Machine-learning estimates, not calculations

the interface between silver(111) and vanadium nitride (110) (rock salt structure) was studied in estimated r2SCAN+rVV10 (remark: this method has passed no lab check, and failed one on pairs that react), where its interfacial work of separation equals 1.95 J/m².

Within estimated r2SCAN+rVV10, P21/m ZrTe3(001) on Fd-3m YRh2(100) is found to have an interfacial work of separation of 1.72 J/m².

Within estimated r2SCAN+rVV10, monoclinic Nb6C5(11-1) deposited on monoclinic vanadium pentoxide (001) (remark: this method failed a lab check: work of separation) is found to have an interfacial work of separation of 2.96 J/m².

trigonal lithium hexafluorozirconate (10-10) deposited on orthorhombic dicalcium stannide (100) was studied in estimated r2SCAN+rVV10, where its interfacial work of separation equals 0.65 J/m².

hexagonal CaAgP(10-10) deposited on tetragonal BaAl2Te4(100) was studied in estimated r2SCAN+rVV10, where its interfacial work of separation equals 0.56 J/m².

Within estimated r2SCAN+rVV10, hexagonal nickel nitride (11-21) deposited on hexagonal lead iodide (0001) (remark: this method failed a lab check: work of separation) is found to have an interfacial work of separation of 0.68 J/m².

cubic SrPd2(100) deposited on tetragonal NbIr(110) was studied in estimated r2SCAN+rVV10, where its interfacial work of separation equals 3.53 J/m².

cubic platinum(111) deposited on orthorhombic tantalum(V) nitride (001) was studied in estimated r2SCAN+rVV10 (remark: this method failed a lab check: work of separation), where its interfacial work of separation equals 2.14 J/m².